Estimated by a model fitted to DFT

compound & space group & case & functional & result \\
\hline
zinc-blende ZnS & F-43m & nearest-neighbour pair of Hf substituting for Zn and one Cd atom in place of a host Zn atom & surrogate HSE06 & binding energy for Cd_Zn(0) + Hf_Zn(0) → Cd_Zn–Hf_Zn(0) 0.2 eV \\
InGaZnO4 & P2/m & nearest-neighbour pair of the Mn-on-Zn substitution and the Sn_Ga substitutional defect, an ordered alloy & estimated HSE06 & binding energy associated with Mn_Zn(+2) + Sn_Ga(+1) → Mn_Zn–Sn_Ga(+3) -0.62 eV \\
monoclinic HfO2 & P21/c & complex of a single Cr interstitial and substitutional Sc on the Hf site at nearest-neighbour separation & ML-estimated HSE06 & binding energy (positive if they attract) (between neutral defects) 3.75 eV \\
α-Al2O3 & - & Ge_Al-Mn_i complex & ML-HSE06 & binding energy for all-neutral constituents 1.84 eV \\
zinc-blende GaSb & - & Cd_Ga-Cd_Ga pair & ML-predicted HSE06 & binding energy evaluated at mid-gap -0.28 eV \\
monoclinic ZrO2 & - & vacant Zr site next to Y occupying one Zr site & ML-predicted HSE06 & binding energy (positive if they attract) (Y_Zr(-1) + v_Zr(0) → Y_Zr–v_Zr(-1)) 0.34 eV \\
wurtzite AlN & - & substitutional In on the Al site in the first coordination shell of a vacancy left by a missing Al atom & ML-estimated HSE06 & binding energy associated with In_Al(0) + v_Al(-2) → In_Al–v_Al(-2) 0.16 eV \\
3C-SiC & F-43m & nearest-neighbor pair of S on the C site and N at a C site & estimated HSE06 & binding energy (positive if they attract) (Fermi level at mid-gap) -0.94 eV \\
silicon & - & F_Si-N_i complex & ML-HSE06 & association energy for F_Si(0) + N_i(0) → F_Si–N_i(0) 2.89 eV \\
Hf0.5Zr0.5O2 in hafnia's polar orthorhombic form, with Hf and Zr in alternate (001) planes & - & complex of the Sc-on-Zr substitution and Sc at a site normally held by Hf at nearest-neighbour separation & ML-estimated HSE06 & binding energy, neutral complex from neutral partners 0.86 eV \\
rock-salt MgO & - & O monovacancy directly beside Nb on the Mg sublattice & ML-HSE06 & binding energy (positive if they attract) (between neutral defects) 0.81 eV \\
ZB InP & - & one Hf atom in place of a host In atom as a nearest neighbour of Hf substituting for In & ML-predicted HSE06 & neutral complex dissociation energy -0.29 eV \\
wurtzite ZnO & - & complex of a silver atom occupying a zinc site and scandium in place of one zinc atom & estimated HSE06 & energy lowering upon pairing, Ag_Zn(0) + Sc_Zn(+1) → Ag_Zn–Sc_Zn(+1) 0.16 eV \\
beta-Ga2O3 & C2/m & Be on Ga's site next to interstitial K & ML-estimated HSE06 & binding energy of the pair in charge state 0 1.05 eV \\
alpha-quartz SiO2 & P3221 & one Li atom in an interstitial position in the first coordination shell of Cu at an interstitial site & ML-HSE06 & binding energy (positive if they attract) (Cu_i(+2) + Li_i(+1) → Cu_i–Li_i(+3)) -1.48 eV \\
bulk 2H-MoS2 & - & complex of the F-on-S substitution and an interstitial Mn atom at nearest-neighbour separation & ML-estimated HSE06 & association energy for F_S(0) + Mn_i(0) → F_S–Mn_i(0) 1.2 eV \\
rhombohedral LaAlO3 & - & F on the O site next to substitutional Mo on the Al sublattice & ML-predicted HSE06 & charge-conserving binding energy for F_O(+1) + Mo_Al(0) → F_O–Mo_Al(+1) 0.14 eV \\
fluorite CaF2 & - & Na on Ca's site next to interstitial N & estimated HSE06 & binding energy (positive if they attract) (Na_Ca(-1) + N_i(+2) → Na_Ca–N_i(+1)) 1.54 eV \\
anatase TiO2 & I41/amd & Ni on Ti's site next to Sr on Ti's site & surrogate HSE06 & binding energy (positive if they attract) (Ni_Ti(0) + Sr_Ti(+1) → Ni_Ti–Sr_Ti(+1)) 0.77 eV \\
quartz-type GeO2 & - & Mg_Ge substitution next to an extra, interstitial Li atom & surrogate HSE06 & binding energy with pair and constituents neutral 4.4 eV \\
cubic BN & - & Na_B substitutional defect immediately neighbouring substitutional C on the N site & surrogate HSE06 & binding energy of the pair in charge state -1 1.4 eV \\
SiGe, ordered as zinc blende (the real alloy is random) & - & nearest-neighbor pair of antimony on the germanium site and niobium in place of one silicon atom & ML-estimated HSE06 & neutral-state association energy 0.83 eV \\
β-Si3N4 & - & complex of one S atom in place of a host N atom and the Si-on-N substitution at nearest-neighbour separation & ML-predicted HSE06 & binding energy at E_F = the conduction band's bottom -0.12 eV \\